Estimated by a model fitted to DFT

Q: What does estimated DFT-HSE06 give for As on Al's site next to interstitial Cu in α-Al2O3 [R-3c]?
A: The binding energy (positive if they attract) (Fermi level at mid-gap) is 0.69 eV.

Task: estimate the surrogate DFT-HSE06 result for the palladium-carbon pair (Pd_Si–C_i) in elemental silicon (Si) (remark: shallow levels aren't counted).
Answer: transition level above valence band (+1/0) 0.18 eV

Task: estimate the surrogate DFT-HSE06 result for phosphorus hopping between interstitial positions in cubic indium sesquioxide (In2O3) [No. 206] (bixbyite, 1+ charge state).
Answer: migration barrier 1.46 eV

Q: What does surrogate DFT-HSE06 give for the carbon-chromium pair (C_Si–Cr_i) in α-quartz silicon dioxide?
A: The binding energy (positive if they attract) (Fermi level at the conduction band's bottom) is 2.39 eV.